Machine-learning estimates, not calculations

formula, theory, remark, work of separation (WoS) [J/m2]
I41/amd Sn(110) on a R-3c Ni3C(11-23) substrate, surrogate r2SCAN+rVV10, -, 2.8
P2/c MgWO4(110) on a Pm-3m CsCl(110) substrate, surrogate r2SCAN+rVV10, -, 0.42
P63/mmc TiSe(10-10) on a P4mm BaTiO3(110) substrate, surrogate r2SCAN+rVV10, this method failed a lab check: work of separation, 1.31
F-43m BeSe(110) on a R-3 MgTiO3(0001) substrate, surrogate r2SCAN+rVV10, -, 0.45
P-31c Ti6O(0001) on a Fm-3m SrCl2(111) substrate, surrogate r2SCAN+rVV10, this method failed a lab check: work of separation, 1.1
Pm-3m TiTc(110) on a Cmcm Zr3AlN(001) substrate, surrogate r2SCAN+rVV10, -, 3.74
P63/mmc V2GaC(10-10) on an Ibam Ba2ZnSb2(011) substrate, surrogate r2SCAN+rVV10, this method failed a lab check: work of separation, 1.06
Cmcm CrB(010) on a P4/nmm AgLaOS(001) substrate, surrogate r2SCAN+rVV10, this method failed a lab check: work of separation, 2.3